Machine-learning estimates, not calculations

θ-Al2O3 in C2/m, Si on Al's site next to interstitial Ni
functional: ML-estimated HSE06 hybrid DFT
binding energy (positive if they attract) (Si_Al(-1) + Ni_i(0) → Si_Al–Ni_i(-1)): 1.06 eV